Sb3Te5 in C2/m, (40-1) slab by ML-RPBE => RPBE Ead(OH) 0.79 eV
Ba4Sn5Bi4Sb2 in Cmc21, (110) surface by an ML model of the study of adsorption in HSE06 (starting from r2SCAN's structures) => hybrid-DFT (HSE06) adsorption energy for *Cl -1.34 eV
Sr2Ta4TePt4 in C2/m, (100) surface by ML-RPBE => RPBE Ead(OH) -1.33 eV
Ba6CaIn24Ge7 in Cm, (010) surface by an ML model of the study of adsorption in HSE06+D4 (starting from r2SCAN+rVV10's structures) => ΔE_ads(CO) at the HSE06-D4 level -0.53 eV
Mg5Pd in Cc, (30-1) slab by ML-RPBE => RPBE Ead(OH) -1.62 eV
CoRhP4 in P2/m, (110) slab by ML-RPBE => ΔE_C (RPBE) 3.33 eV
MgCoGe2O6 in C2/c, (110) surface by an ML model of the study of adsorption in HSE06+D4 (starting from r2SCAN's structures) => hydrogen adsorption energy E_ads at the HSE06-D4 level 0.78 eV
AlNiGe in P-62m, (11-21) slab by ML-RPBE => ΔE_H (RPBE) -0.20 eV
Ag12Sb4S13 in I-43m, (110) slab by ML-BEEF-vdW, on RPBE's structures => E_ads(O) from BEEF-vdW 1.47 eV
MnPd5Ni6 in Immm, (001) surface by ML-RPBE => ΔE_O (RPBE) 0.58 eV
Ba6As2NTe in P21/c, (10-1) slab by ML-BEEF-vdW, on RPBE's structures => E_ads(O) from BEEF-vdW -2.07 eV
CoGeTe in Pbca, (001) surface by ML-RPBE => ΔE_H (RPBE) -0.19 eV
CuGaP in P3m1, (0001) slab by ML-RPBE => ΔE_H (RPBE) -0.06 eV
LaAgB in P63/mmc, (10-10) slab by ML-RPBE => ΔE_H (RPBE) -0.55 eV
Ba4Ca2MgGa6Au7 in R-3, (11-26) slab by an ML model of the study of adsorption in HSE06+D4 (starting from r2SCAN's structures) => hydrogen adsorption energy E_ads at the HSE06-D4 level -0.43 eV
Ta4AsW2C4 in C2, (001) slab by an ML model of the study of adsorption in HSE06 (starting from r2SCAN's structures) => hybrid-DFT (HSE06) adsorption energy for *O -0.60 eV
ScBi in P63/mmc, (10-10) slab by ML-r²SCAN => E_ads of CO (r2SCAN) -1.09 eV
ZrNbCN in Pnma, (210) surface by ML-r²SCAN => r²SCAN adsorption energy of Cl -2.03 eV
TiMnO3 in R-3, (0001) slab by an ML model of the study of adsorption in HSE06 (starting from r2SCAN's structures) => energy of adsorption of OH from the Heyd–Scuseria–Ernzerhof (HSE06) functional 0.51 eV
CoSc(BO3)2 in R-3, (10-14) surface by an ML model of the study of adsorption in HSE06 (starting from r2SCAN's structures) => energy of adsorption of H2O from the Heyd–Scuseria–Ernzerhof (HSE06) functional -1.37 eV
YV4As5 in R-3m, (10-110) slab by ML-RPBE => RPBE Ead(CO) -1.12 eV
Ag3AuTe2 in P-1, (001) slab by ML-RPBE => ΔE_C (RPBE) 4.78 eV
Si3O in P6322, (11-21) slab by ML-RPBE => ΔE_N (RPBE) -0.66 eV
Fe3Zr6Zn in P21/m, (113) slab by ML-RPBE => ΔE_O (RPBE) -2.78 eV